Approximate values: calculated results with some random noise added.

Entry for a hafnium–calcium defect pair (Hf$_{\mathrm{Zr}}$–Ca$_{\mathrm{Zr}}$) in monoclinic zirconia (P2$_{1}$/c) (remark: the host may rearrange around Ca_Zr–Hf_Zr(0); the host may rearrange around Ca_Zr(0)): approximate HSE06 hybrid DFT binding energy (positive if they attract) (between neutral defects) = about 0.1 eV.
The binding energy (positive if they attract) (between neutral defects) that approximate HSE06 hybrid DFT assigns to Ca on Zr's site next to Mg on Zr's site in monoclinic ZrO2 (P21/c) (remark: the host may rearrange around Ca_Zr–Mg_Zr(0); the host may rearrange around Ca_Zr(0)) is 1.03 eV.
The approximate HSE06 hybrid DFT result for the binding energy (positive if they attract) (between neutral defects) of O on N's site next to interstitial N in wurtzite AlN (P63mc) is about 4.34 eV.
Q: What is the approximate HSE06 hybrid DFT binding energy (positive if they attract) (between neutral defects) for Cd on Ga's site next to In on Ga's site in wurtzite GaN (P63mc)? A: -0.15 eV.
For Hf on Zr's site next to Hf on Zr's site in monoclinic ZrO2 (P21/c), the approximate HSE06 hybrid DFT binding energy (positive if they attract) (between neutral defects) is about 0.24 eV.
System: a strontium–fluorine defect pair (Sr$_{\mathrm{Zr}}$–F$_{\mathrm{O}}$) in baddeleyite (zirconia) (remark: the host may rearrange around Sr_Zr(0)); functional: approximate HSE06 hybrid DFT; binding energy (positive if they attract) (between neutral defects): 4.2 eV.
The approximate HSE06 hybrid DFT result for the binding energy (positive if they attract) (between neutral defects) of Sn on Hf's site next to interstitial H in monoclinic HfO2 (P21/c) is 0.90 eV.
Evaluating the binding energy (positive if they attract) (between neutral defects) for a hydrogen–magnesium defect pair (H$_{\mathrm{i}}$–Mg$_{\mathrm{B}}$) in zinc-blende boron nitride with approximate HSE06 hybrid DFT gives 5.06 eV.
Property: binding energy (positive if they attract) (between neutral defects); system: a vacancy–vacancy defect pair (V$_{\mathrm{Si}}$–V$_{\mathrm{Si}}$) in zinc-blende SiGe (F$\bar{4}$3m, ordered mixed crystal) (remark: v_Si–v_Si(0) can rearrange into a lower defect; v_Si–v_Si can rearrange into a lower defect); approximate HSE06 hybrid DFT value: 1.54 eV.
We consider a hydrogen–fluorine defect pair (H$_{\mathrm{i}}$–F$_{\mathrm{S}}$) in molybdenite (molybdenum disulfide) (P6$_{3}$/mmc), for which the approximate HSE06 hybrid DFT binding energy (positive if they attract) (between neutral defects) is about 1.00 eV.
For B on Si's site next to Sn on Ge's site in zinc-blende SiGe (F-43m, an ordered alloy) (remark: B_Si–Sn_Ge(-1) can rearrange into a lower defect; B_Si(-1) can rearrange into a lower defect; Sn_Ge(0) can rearrange into a lower defect), approximate HSE06 hybrid DFT gives the binding energy (positive if they attract) (between neutral defects) as 0.24 eV.
The approximate HSE06 hybrid DFT value of the binding energy (positive if they attract) (between neutral defects) for a zirconium–silicon defect pair (Zr$_{\mathrm{Sc}}$–Si$_{\mathrm{Sc}}$) in bixbyite scandium oxide is 0.6 eV.
The approximate HSE06 hybrid DFT prediction for the binding energy (positive if they attract) (between neutral defects) of P on In's site next to Se on P's site in zinc-blende InP (F-43m) is 0.63 eV.
Q: What is the approximate HSE06 hybrid DFT binding energy (positive if they attract) (between neutral defects) for a silicon–beryllium defect pair (Si$_{\mathrm{B}}$–Be$_{\mathrm{B}}$) in c-boron arsenide? A: about 2.74 eV.
